| compound | space group | functional | fraction of daylight transmitted by a 10-nm-thick film [%] |
|---|---|---|---|
| BaTaPtGe2 | Imm2 | ML-DFT-r2SCAN | 27.0 |
| Cu3Au2Ru | Cmmm, #65 | ML-DFT-r2SCAN | 19.0 |
| Rh5Ga2ZrMg2 | P4/mmm, #123 | ML-DFT-r2SCAN | 24.9 |
| Sr4Sc3Al13Ga2Pd2 | R-3m | ML-DFT-r2SCAN | 19.9 |
| WNi8Re2Fe3Nb4 | I4/mcm, #140 | ML-DFT-r2SCAN | 14.5 |
| Cr3ScGe2 | P6_3/mmc, #194 | ML-DFT-r2SCAN | 23.3 |
| Al3Ge | Pm-3m, #221 | ML-DFT-r2SCAN | 7.69 |
| Zr3Co4P4 | Pmma | ML-DFT-r2SCAN | 22.8 |